glassy (In$_{2}$O$_{3}$)$_{0.55}$(Al$_{2}$O$_{3}$)$_{0.28}$(Ga$_{2}$O$_{3}$)$_{0.17}$ by ML-r2SCAN+rVV10 (remark: a learned potential made the glass) -> Young's modulus 116 GPa
glassy Fe$_{35}$Co$_{22}$Si$_{14}$P$_{29}$ by ML-r²SCAN (remark: a learned potential made the glass; the modulus is about 15% above a fully relaxed glass's) -> Young's modulus 172 GPa
amorphous Hf74Nb26 oxide by ML-r2SCAN+rVV10 (remark: a learned potential made the glass) -> Young's modulus 130 GPa
glassy Ge$_{23}$Si$_{32}$Te$_{45}$ by ML-r2SCAN+rVV10 (remark: a learned potential made the glass) -> Young's modulus 32.7 GPa
amorphous W26Mo28Fe27Si19 by ML-r²SCAN (remark: a learned potential made the glass; the modulus is about 15% above a fully relaxed glass's) -> Young's modulus 192 GPa
melt-quenched amorphous Co$_{84}$In$_{10}$B$_{6}$ by ML-r²SCAN (remark: a learned potential made the glass; the modulus is about 15% above a fully relaxed glass's) -> Young's modulus 128 GPa
amorphous Co79Ga8Zr13 by ML-r²SCAN (remark: a learned potential made the glass; the modulus is about 15% above a fully relaxed glass's) -> Young's modulus 138 GPa
amorphous Si7S93 by ML-r2SCAN+rVV10 (remark: a learned potential made the glass) -> Young's modulus 10.6 GPa
glassy (SiO$_{2}$)$_{0.707}$(Y$_{2}$O$_{3}$)$_{0.198}$(SrO)$_{0.096}$ by ML-r2SCAN+rVV10 (remark: a learned potential made the glass) -> Young's modulus 81 GPa
glassy Ga$_{15}$Ge$_{19}$Si$_{24}$Se$_{42}$ by ML-r2SCAN+rVV10 (remark: a learned potential made the glass) -> Young's modulus 45.0 GPa
glassy Mn$_{25}$Si$_{20}$B$_{22}$N$_{33}$ (2.171 g/cc) by ML-r2SCAN+rVV10 (remark: a learned potential made the glass) -> Young's modulus 148 GPa
amorphous Nb58Y28Ga14 oxide by ML-r2SCAN+rVV10 (remark: a learned potential made the glass) -> Young's modulus 88 GPa
glassy (Bi$_{2}$O$_{3}$)$_{0.587}$(Nb$_{2}$O$_{5}$)$_{0.248}$(TeO$_{2}$)$_{0.165}$ by ML-r2SCAN+rVV10 (remark: a learned potential made the glass) -> Young's modulus 51.1 GPa
glassy (HfO$_{2}$)$_{0.74}$(TiO$_{2}$)$_{0.26}$ by ML-r2SCAN+rVV10 (remark: a learned potential made the glass) -> Young's modulus 145 GPa
glassy Co$_{33}$Zr$_{15}$N$_{52}$ by ML-r²SCAN (remark: a learned potential made the glass; the modulus is about 15% above a fully relaxed glass's) -> Young's modulus 128 GPa
amorphous Al57Sc43 oxynitride with 47% N by ML-r2SCAN+rVV10 (remark: a learned potential made the glass) -> Young's modulus 163 GPa
glassy AlO$_{0.273}$N$_{0.818}$ by ML-r2SCAN+rVV10 (remark: a learned potential made the glass) -> Young's modulus 222 GPa
glassy (SiO$_{2}$)$_{0.675}$(Al$_{2}$O$_{3}$)$_{0.205}$(B$_{2}$O$_{3}$)$_{0.119}$ by ML-r2SCAN+rVV10 (remark: a learned potential made the glass) -> Young's modulus 68 GPa
glassy Mg$_{47}$N$_{42}$H$_{11}$ (2.165 g/cc) by ML-r2SCAN+rVV10 (remark: a learned potential made the glass) -> Young's modulus 113 GPa
glassy Fe$_{11}$Si$_{38}$N$_{20}$H$_{31}$ (2.137 g/cc) by ML-r2SCAN+rVV10 (remark: a learned potential made the glass) -> Young's modulus 98 GPa
glassy (P$_{2}$O$_{5}$)$_{0.356}$(PbO)$_{0.485}$(In$_{2}$O$_{3}$)$_{0.159}$ by ML-r2SCAN+rVV10 (remark: a learned potential made the glass) -> Young's modulus 43.4 GPa
glassy B$_{6}$C$_{94}$ (3.367 g/cc) by ML-r2SCAN+rVV10 (remark: a learned potential made the glass) -> Young's modulus 723 GPa
glassy (WO$_{3}$)$_{0.789}$(In$_{2}$O$_{3}$)$_{0.081}$(GeO$_{2}$)$_{0.13}$ by ML-r2SCAN+rVV10 (remark: a learned potential made the glass) -> Young's modulus 40.5 GPa
glassy Hf$_{13}$Te$_{76}$Se$_{11}$ by ML-r2SCAN+rVV10 (remark: a learned potential made the glass) -> Young's modulus 21.8 GPa
melt-quenched amorphous Mo$_{75}$B$_{25}$ (at.%, 2.258 g/cc) by ML-r2SCAN+rVV10 (remark: a learned potential made the glass) -> Young's modulus 239 GPa
glassy Si$_{29}$Te$_{49}$Se$_{22}$ by ML-r2SCAN+rVV10 (remark: a learned potential made the glass) -> Young's modulus 14.3 GPa
amorphous Si50P21Zn19Al10 oxide by ML-r2SCAN+rVV10 (remark: a learned potential made the glass) -> Young's modulus 60 GPa
amorphous Bi52Ir48 oxynitride with 58% N by ML-r2SCAN+rVV10 (remark: a learned potential made the glass) -> Young's modulus 64 GPa
glassy Co$_{10}$Si$_{13}$Te$_{44}$Se$_{33}$ by ML-r2SCAN+rVV10 (remark: a learned potential made the glass) -> Young's modulus 18.2 GPa
amorphous Sn49Zn24Ge21Si6 oxide by ML-r2SCAN+rVV10 (remark: a learned potential made the glass) -> Young's modulus 104 GPa
melt-quenched amorphous Co$_{77}$Hf$_{11}$B$_{12}$ by ML-r²SCAN (remark: a learned potential made the glass; the modulus is about 15% above a fully relaxed glass's) -> Young's modulus 157 GPa
melt-quenched amorphous Fe$_{95}$Ta$_{2}$P$_{3}$ by ML-r²SCAN (remark: a learned potential made the glass; the modulus is about 15% above a fully relaxed glass's) -> Young's modulus 148 GPa